# Estimates from a network trained on simulations for possibly hypothetical materials

compound, space group, system, functional, result
FRu3Ga2, P4/mmm, -, ML-r2SCAN meta-GGA, shear modulus G 87 GPa
YCuOTe, P4/nmm, (103) surface, ML-r2SCAN meta-GGA, surface energy per unit area 0.6 J m-2